Learned estimates of DFT results for known or invented materials (not calculations).

crystal  functional  remark  work of separation [J/m2]
W(110) coating on WSi2(001)  ML-r²SCAN+rVV10  this method failed a lab check  4.87
Zr(0001) coating on TaSi2(10−11)  ML-r²SCAN+rVV10  this method failed a lab check  4.02
Mo(110) coating on RuB2(210)  ML-r²SCAN+rVV10  this method failed a lab check  4.55
Nb(110) coating on LaGaO3(010)  ML-r²SCAN+rVV10  this method failed a lab check  3.21